Surrogate-model predictions

compound & space group & system & theory & remark & result \\
\hline
monoclinic HfO$_2$ & - & carbon-sulfur pair (C$_\text{Hf}$–S$_\text{O}$) & ML-estimated HSE06 & shallow levels aren't counted & (+6/+4) transition level below the conduction band 4.85 eV \\
3C-SiC & F$\bar{4}$3m, No. 216 & gold-gold pair (Au$_\text{C}$–Au$_\text{Si}$) & ML-HSE06 & - & complex binding energy (energy released on pairing) for (Au$_\text{C}$-Au$_\text{Si}$)$^{-2}$ from Au$_\text{C}^{-1}$ + Au$_\text{Si}^{-1}$ 1.85 eV \\